Task: estimate the ML-r²SCAN+rVV10 with HSE06 band edges result for In2O3(100) (Ia-3) deposited on SrNb2O6(010) (P21/c).
Answer: valence offset (film less substrate) 0.34 eV